Estimates, from a fitted model

For each compound: ML-estimated atomic volume [Å³]; ML-estimated melting temperature T_m [K]; ML-estimated Young's modulus [gigapascals]; ML-estimated formation enthalpy [eV/atom]
RbSi4O4N3H2: 12.5 1180 103 -1.95
Na6B4O9: 11.2 1202 66 -2.46
CP3N2Br13: 31 336 12.1 -0.30
CoO8SeCl8: 20 325 17.5 -0.39
Cs3Zr2V0.15P4.85S18: 27 1064 25.7 -0.96
AgAlH8N4: 9.6 581 38.6 -0.35
BaSe4S9: 27 540 19.3 -0.33
EuRh3: 16.9 1702 145 -0.38